# Predictions of a model fitted to DFT for possibly hypothetical materials (not simulated directly)

Task: estimate the ML-r²SCAN result for PdIrAsO6 (P-31c).
Answer: predicted electronic band gap 0.0 eV

Task: estimate the ML-r2SCAN+rVV10 result for amorphous Ge35Se30Te35 (remark: a learned potential made the glass).
Answer: formation energy -0.1 eV per atom